ML estimates for materials that may not exist (not first-principles results)

Ho3Pt2Ga9 (space group Immm) | ML-r²SCAN (remark: 4f levels left out) | predicted band gap 0.0 eV
AlAsSb (Sb content 56.25%)/In0.1875Al0.8125As0.1875Sb0.8125 heterojunction (substrate: AlAs0.0625Sb0.9375(001)) | ML-HSE06 + spin-orbit coupling (remark: this method failed a lab check) | hole barrier from the first layer into the second -0.1 eV
a-SiTeS3 | an ML model of a learned potential | density 2.7 g/cm³
Y(0001)/SnO2(100) interface | ML-r2SCAN+rVV10 with HSE06 band edges | electron barrier -0.5 eV
SnHfO4 (space group Cmmm, #65), pair of Sn_Hf and Hf_Sn antisite defects, charge: 0 | ML-r²SCAN | energy to exchange two nearby atoms 0.1 eV
Sn7ZnSc2Mg8 (space group F-43m, #216), (311) face | ML-r²SCAN | work function 3.9 eV
Er3Si5 on AlGaN2(10-10) | ML-r2SCAN with HSE06 band edges (remark: this method failed a lab check; 4f levels left out) | electron barrier 1.6 eV
P-3m1 La2O2S(0001) on Aem2 Bi2TeO5(100) | ML-r2SCAN+rVV10 with HSE06 band edges | valence offset (film less substrate) 0.4 eV